Properties predicted by machine learning for materials that may not exist:

Crystal & Symmetry & Case & Method & Remark & Result \\
\hline
Ti2TaC & Cmmm & (001) surface & ML-r2SCAN meta-GGA & - & surface energy 2.41 J/m² \\
fcc Ag(111)/tetragonal La₂Pd₂O₅(110) interface & - & - & ML-r2SCAN+rVV10 with HSE06 band edges & this method failed a lab check & electron barrier 1.00 eV \\